Estimated by a model fitted to DFT

Formula & Functional & Remark & Work of separation [J/m²] \\
\hline
KAuO$_2$(011) grown on Sr$_2$NBr(0001) & ML-r2SCAN+rVV10 & - & 0.48 \\
Ni(001) bonded to TaN-ended tungsten carbide-structured TaN(10$\bar{1}$1) & ML-r2SCAN+rVV10 & this method has passed no lab check, and failed one on pairs that react & 4.07 \\
Pt$_2$Ge(10$\bar{1}$0) grown on cubic CdS(110) & ML-r2SCAN+rVV10 & this method failed a lab check: work of separation & 1.22 \\
HfH$_2$(112) grown on VP(10$\bar{1}$0) & ML-r2SCAN+rVV10 & - & 2.43 \\
Rh(110) grown on TaS$_3$(10$\bar{2}$) & ML-r2SCAN+rVV10 & - & 2.16 \\
ZrB$_{12}$(111) grown on TiRu(110) & ML-r2SCAN+rVV10 & - & 5.56 \\
P4/mmm CuAu(101) on P-31m BaSb2O6(11-20) & ML-r2SCAN+rVV10 & this method failed a lab check: work of separation & 1.12 \\
V$_3$Sn(100) grown on YbHg(110) & ML-r2SCAN+rVV10 & - & 2.23 \\
R-3c NaNO3(10-11) on Pbca ZnAs(001) & ML-r2SCAN+rVV10 & - & 0.25 \\
TiPtSn(100) grown on RbCaF$_3$(100) & ML-r2SCAN+rVV10 & - & 0.76 \\
AlInP$_2$(001) [zincblende (100)] grown on Sr$_2$TiO$_4$(001) & ML-r2SCAN+rVV10 & - & 1.13 \\
Ir(001) on SrMoO4(001) (scheelite structure) & ML-r2SCAN+rVV10 & this method failed a lab check: a work of adhesion's change between two substrates & 0.94 \\
Sb$_2$TeSe$_2$(0001) grown on NiBr$_2$(0001) & ML-r2SCAN+rVV10 & - & 0.24 \\
LuMg(110) grown on Ti$_3$SiC$_2$(10$\bar{1}$2) & ML-r2SCAN+rVV10 & - & 3.06 \\
ThGe(100) grown on NbC(100) & ML-r2SCAN+rVV10 & - & 2 \\
I-42d AgGaS2(110) on I4/m Ga2Te5(101) & ML-r2SCAN+rVV10 & - & 0.83 \\
MnPt(110) grown on Hf$_2$S(10$\bar{1}$0) & ML-r2SCAN+rVV10 & - & 2.57 \\
Pd(100) grown on Ti$_6$O(0001) & ML-r2SCAN+rVV10 & - & 5.7 \\
Ga(111) grown on LaAsTe(001) & ML-r2SCAN+rVV10 & this method failed a lab check: work of separation & 1.03 \\
ErMg(111) grown on KLaTe$_2$(0001) & ML-r2SCAN+rVV10 & this method failed a lab check: work of separation & 0.55 \\
NiSb$_2$(110) grown on Hf$_2$Ge(211) & ML-r2SCAN+rVV10 & - & 2.69 \\
PtCoO$_2$(01$\bar{1}$2) grown on Li$_2$S(110) & ML-r2SCAN+rVV10 & this method failed a lab check: work of separation & 0.96 \\
Co$_2$Si(001) grown on Gd$_2$BiO$_2$(101) & ML-r2SCAN+rVV10 & - & 1.76 \\
Fm-3m Cu(111) on P63/mmc V2GaC(10-10) & ML-r2SCAN+rVV10 & - & 1.94 \\
ZrRh$_3$(110) grown on MgAg(110) & ML-r2SCAN+rVV10 & - & 3.3 \\
Li(110) bonded to PbWO$_4$(101) & ML-r2SCAN+rVV10 & this method failed a lab check: a work of adhesion's change between two substrates & 1.25 \\
TiC(100) grown on Rh$_2$S$_3$(100) & ML-r2SCAN+rVV10 & this method failed a lab check: work of separation & 1.67 \\
TbMg(111) grown on Al(111) & ML-r2SCAN+rVV10 & - & 2.09 \\
Fm-3m ScSe(100) on I41md TaP(101) & ML-r2SCAN+rVV10 & - & 2.2 \\
PdSi(011) grown on PtSi(101) & ML-r2SCAN+rVV10 & - & 2.37 \\
cubic TaN(100) grown on Gd$_2$BiO$_2$(103) & ML-r2SCAN+rVV10 & - & 1.91 \\
Nb$_5$Ge$_3$(110) grown on Ti(10$\bar{1}$0) & ML-r2SCAN+rVV10 & - & 4.26 \\